Task: estimate the ML-r2SCAN+U and HSE06 result for triclinic Ba1 O5 Sc2 Sr1 in P-1, #2.
Answer: refraction index 1.93

Task: estimate the ML-HSE result for Li2CdO2 in Immm.
Answer: refraction index 1.91

Task: estimate the ML-r2SCAN, of the electrons alone, at long wavelengths result for orthorhombic Cd1 Ge1 Hg2 N4 in Pmn2$_1$, #31.
Answer: refraction index 3.16

Task: estimate the ML-HSE result for rhombohedral Bi1 Gd1 O3 in R-3, #148.
Answer: refraction index 2.17

Task: estimate the ML-r2SCAN+U and HSE06 result for NiSiB2O6 in C2/c.
Answer: refraction index 1.82

Q: What does ML-r2SCAN+U and HSE06 give for cubic Co2 O4 Ti1 in Fd-3m, #227?
A: The refraction index is 2.14.

Q: What does ML-HSE give for Hf3Co7Sn3PO22 in Pccm?
A: The refraction index is 2.07.

Task: estimate the ML-r2SCAN and r2SCAN+rVV10 result for PaFeSb in F-43m.
Answer: refraction index 5.09

Task: estimate the ML-r2SCAN and HSE06 result for orthorhombic Gd2 O5 Sn1 in Pnma, #62.
Answer: refraction index 1.96

Q: What does ML-HSE06, of the electrons alone, at long wavelengths give for monoclinic Mo2 O9 Sr3 in C2/c, #15?
A: The refraction index is 2.08.

Q: What does ML-r2SCANh, of the electrons alone, at long wavelengths give for orthorhombic Ag2 Ca1 Ge1 O4 in Pmn2$_1$, #31?
A: The refraction index is 1.92.

Q: What does ML-HSE06, on the structure from r2SCAN+U, of the electrons alone, at long wavelengths give for orthorhombic O4 Sr1 U1 in Imma, #74?
A: The refraction index is 2.06.